Compound  Space group  Case  Functional  Remark  Result
Eu/F-terminated diamond(100) interface  -  -  ML-r2SCAN with HSE06 band edges  this method failed a lab check  n-type Schottky barrier 0.33 eV
glassy 47Al2O3-50.7SiO2-2.2Y2O3 (mol%)  -  -  ML-DFT (r2SCAN)  a learned potential made the glass  formation energy -3.06 eV/atom
film of tetragonal Ti2N(110) on hexagonal TaB2(10-11), lattice match 2  -  -  ML-r2SCAN+rVV10  this method failed a lab check  work of separation 4.11 J/m²
Sr8As5Te  I-4  (101) surface  ML-r2SCAN+rVV10  -  specific surface energy 0.76 J/m²
glassy Sb67Te26Se7  -  -  ML-r2SCAN+rVV10  a learned potential made the glass  density 6.01 g/cm3
YAlO3(010)–Zn(0001) interface  -  -  ML-r2SCAN+rVV10 with HSE06 band edges  -  n-type Schottky barrier 3.48 eV
α-cristobalite-type SiO2(001)–CuZn(110) interface  -  -  ML-r2SCAN+rVV10  this method failed a lab check  work of separation 1.56 J/m²
Zn7Tc5Mo6  C2/m  -  ML-DFT (r2SCAN)  -  modulus of rigidity 82 GPa
Ta3Nb electrode on a-SiO2  -  -  ML-DFT (r2SCAN)  a learned potential made the glass; this method failed a lab check  effective work function 4.00 eV
Sn2CdMgP4  I-4  -  ML-DD-r2SCANH with spin-orbit coupling  -  predicted band gap 1.79 eV
HfGe2N4  Cmcm  -  ML-DFT (r2SCAN)  -  predicted band gap 0.46 eV
Al3Fe3Si  R-3m  -  ML-DFT (r2SCAN)  -  bulk modulus K 127 GPa
Pt host with S solute at T = 550 K  -  -  ML-DFT (r2SCAN)  -  free energy change per solute atom on segregation from the bulk to grain boundaries -1.23 eV
IrTiBaO6  P312  -  ML-G0W0 with spin-orbit coupling  -  predicted band gap 1.80 eV
NiAs2Te2O10  R-3m  -  ML-r2SCAN+U  -  effective mass of a hole (m*h) 2.55 m₀
Ni20Cu2CeBa3P14  P-3m1  -  ML-DFT (r2SCAN)  -  electrical resistivity at 300 K 64 uOhm cm